Machine-learning estimates, not calculations

We ran ML-r2SCAN+rVV10 on Co<sub>2</sub>Si(100)/V<sub>3</sub>Ge(110) and found that its work per unit area to separate the interface into two free surfaces is 6.05 J m-2.
We ran ML-r2SCAN+rVV10 on tetragonal MoO<sub>2</sub>(001)/Nb<sub>3</sub>Te<sub>4</sub>(10-10) and found that its work per unit area to separate the interface into two free surfaces is 1.42 J m-2.
We ran ML-r2SCAN+rVV10 on P42/mnm MgF2(100) on P3221 SiO2(10-11) and found that its work per unit area to separate the interface into two free surfaces is 1.66 J m-2.
When Dy(0001)/ferroelectric orthorhombic ZrO<sub>2</sub>(100) is calculated with ML-r2SCAN+rVV10 (remark: this method failed a lab check: work of separation), the work per unit area to separate the interface into two free surfaces is 2.27 J m-2.
We ran ML-r2SCAN+rVV10 on BaMoO<sub>3</sub>(100)/Mo<sub>2</sub>GaC(0001) and found that its work per unit area to separate the interface into two free surfaces is 3.25 J m-2.
When Si<sub>2</sub>N<sub>2</sub>O(010)/SrSi<sub>6</sub>N<sub>8</sub>(100) is calculated with ML-r2SCAN+rVV10, the work per unit area to separate the interface into two free surfaces is 4.91 J m-2.
We ran ML-r2SCAN+rVV10 on RbNdO<sub>2</sub>(0001)/LaCuO<sub>2</sub>(11-20) and found that its work per unit area to separate the interface into two free surfaces is 0.41 J m-2.